Estimated by a model fitted to DFT

[ML-predicted HSE06 hybrid DFT] aluminum arsenide (space group F-43m), Br_i diffusion, zinc-blende, q = +1: migration barrier = 1.35 eV
[estimated r2SCAN meta-GGA] calcium fluoride (space group Fm-3m), Sn_i diffusion, fluorite-type, q = 0: migration barrier = 0.79 eV
[ML-predicted HSE06 hybrid DFT] silicon carbide (space group F-43m), W_i diffusion, 3C, q = 0: migration barrier = 2.36 eV
[surrogate r2SCAN meta-GGA] Al2O3 (space group C2/m), Se migration by the interstitial mechanism, θ-phase, charge -2: migration barrier = 1 eV
[ML-predicted r2SCAN meta-GGA] ZnSe (space group F-43m), Ge migration by the vacancy mechanism, zinc-blende, on Zn's site, paired with a vacancy of Zn, charge 0: migration barrier = 1.76 eV
[surrogate r2SCAN meta-GGA] zinc oxide (space group P63mc), V_O-mediated As_O diffusion, wurtzite, q = +1: migration barrier = 1.9 eV
[estimated HSE06 hybrid DFT] AlN (space group P63mc), Sc migration by the interstitial mechanism, wurtzite, charge +3: migration barrier = 1.73 eV
[ML-estimated r2SCAN meta-GGA] InGaAs2 (space group P-4m2), Mn migration by the interstitial mechanism, ordered zinc-blende, charge +3: migration barrier = 0.84 eV
[ML-estimated r2SCAN meta-GGA] titanium disilicide (space group Fddd), V_Si-mediated Mo_Si diffusion, C54: migration barrier = 1.63 eV
[ML-estimated r2SCAN meta-GGA] titanium dioxide (space group I41/amd), H_i diffusion, anatase, q = -1: migration barrier = 0.72 eV
[estimated r2SCAN meta-GGA] hafnia (space group P21/c), Ru_i diffusion, monoclinic, q = +2: migration barrier = 3.8 eV
[ML-estimated r2SCAN meta-GGA] Si3N4 (space group P63/m), C migration by the interstitial mechanism, β-phase, charge -2: migration barrier = 1.05 eV
[estimated r2SCAN meta-GGA] gallium(III) oxide (space group C2/m), Si_i diffusion, β-phase, q = +2: migration barrier = 1.03 eV
[estimated r2SCAN meta-GGA] gallium nitride (space group P63mc), Ni_i diffusion, wurtzite, q = +1: migration barrier = 0.82 eV
[ML-HSE06 hybrid DFT] indium(III) oxide (space group Ia-3), V_In-mediated Ta_In diffusion, bixbyite, q = -2: migration barrier = 2.92 eV
[ML-predicted r2SCAN meta-GGA] titanium nitride (space group Fm-3m), V_N-mediated La_N diffusion, rock-salt: migration barrier = 3.87 eV
[ML-predicted r2SCAN meta-GGA] hafnium silicate (space group I41/amd), Pd_i diffusion, zircon-type, q = +4: migration barrier = 1.34 eV
[ML-estimated HSE06 hybrid DFT] germania (space group P42/mnm), Pd_i diffusion, rutile, q = +1: migration barrier = 0.4 eV
[surrogate HSE06 hybrid DFT] cadmium telluride (space group F-43m), V_Cd-mediated Re_Cd diffusion, zinc-blende, q = -2: migration barrier = 1.55 eV
[ML-predicted r2SCAN meta-GGA] ZnTe (space group F-43m), P migration by the interstitial mechanism, zinc-blende, charge +1: migration barrier = 0.55 eV
[ML-estimated HSE06 hybrid DFT] silica (space group P3221), V_O-mediated Se_O diffusion, α-quartz, q = 0: migration barrier = 5.24 eV
[ML-r2SCAN meta-GGA] magnesium oxide (space group Fm-3m), V_Mg-mediated Mn_Mg diffusion, rock-salt, q = -2: migration barrier = 2.14 eV
[estimated r2SCAN meta-GGA] molybdenum disulphide (space group P63/mmc), Ta_i diffusion, bulk 2H, q = 0: migration barrier = 1.62 eV
[surrogate r2SCAN meta-GGA] yttrium oxyfluoride (space group R-3m), V_Y-mediated Re_Y diffusion, rhombohedral, q = -4: migration barrier = 3.07 eV
[estimated HSE06 hybrid DFT] zinc sulphide (space group F-43m), V_Zn-mediated Sr_Zn diffusion, zinc-blende, q = -2: migration barrier = 1.72 eV
[surrogate r2SCAN meta-GGA] lanthana (space group P-3m1), Y_i diffusion, hexagonal, q = +3: migration barrier = 1.67 eV
[ML-predicted r2SCAN meta-GGA] platinum (space group Fm-3m), V_Pt-mediated Ga_Pt diffusion, fcc: migration barrier = 1.25 eV
[estimated r2SCAN meta-GGA] SnO2 (space group P42/mnm), Mn migration by the interstitial mechanism, rutile, charge 0: migration barrier = 0.3 eV
[estimated r2SCAN meta-GGA] germanium (space group Fd-3m), Au_i diffusion, diamond-cubic, q = -1: migration barrier = 0.49 eV
[ML-r2SCAN meta-GGA] lithium tantalate (space group R3c), Bi_i diffusion, rhombohedral, q = +5: migration barrier = 3.83 eV
[surrogate r2SCAN meta-GGA] boron nitride (space group F-43m), Pd_i diffusion, zinc-blende, q = +1: migration barrier = 1 eV
[ML-r2SCAN meta-GGA] gallium phosphide (space group F-43m), V_P-mediated Te_P diffusion, zinc-blende, q = 0: migration barrier = 3.18 eV